Predictions of a model fitted to DFT for possibly hypothetical materials (not calculations).

[ML-r2SCAN+rVV10] a-H-Si-C-N (30 at.% Si, 17 at.% C and 8 at.% N, balance H, 2.284 g/cm3) (remark: a learned potential made the glass): formation energy per atom = -0.13 eV per atom
[ML-r2SCAN+rVV10] a-Al0.53Zr0.25Hf0.22O1.735 (remark: a learned potential made the glass): formation energy per atom = -3.46 eV per atom